Estimates, from a fitted model

# ML-estimated band-gap energy [electronvolts]; ML-estimated compression modulus [gigapascals]; ML-estimated average volume per atom [Å³]; ML-estimated characteristic Debye temperature [K]
Mg0.8MoZn1.2SeO7 [P21]: 4.28, 40, 13.88, 311
Ba3Dy2P4O16: 6.92, 78, 13.99, 384
In0.8Ga0.2P: 1.62, 71, 24.3, 323
EuKS4Sn: 1.51, 27, 26.8, 192
ZnTi0.3Sn0.7O3: 3.62, 170, 11.14, 491
Na0.6K0.4IO4: 3.49, 24, 15.61, 241
Li2Ge0.95Si0.05TeO6: 4.71, 90, 10.40, 520
Rb2Cu3I8: 1.76, 12, 37.1, 110
Fe2.04Ti0.96O4: 1.35, 140, 11.13, 472
Ga4In2Pb4S13: 2.17, 38, 24.2, 219
NaSe2Sm: 2.85, 39, 26.5, 239
GaP0.2Sb0.8 [F-43m]: 0.87, 64, 26.6, 290
NaGa0.79In0.21Te2: 1.40, 23, 29.5, 164
EuSm1.99Dy0.01S4 [I-43d]: 1.67, 77, 23.1, 273
BSb0.9As0.1: 1.42, 110, 17.35, 480
Ag6BiDyNb2O11: 2.40, 100, 14.40, 256
Li0.94B0.06NdS2O8: 7.32, 63, 12.48, 408
BaTa2O6 (barium metatantalate): 3.65, 130, 13.71, 394
Zn0.03In1.97O3: 3.45, 180, 12.85, 418
NO5ScV2: 2.10, 100, 12.67, 464
Mo2O9SrTe: 3.14, 55, 14.00, 305
Cs2In2S3Te: 2.78, 21, 34.7, 148
Sn0.94Cu0.06O2: 3.74, 200, 11.79, 528
CdKP: 1.05, 35, 26.1, 259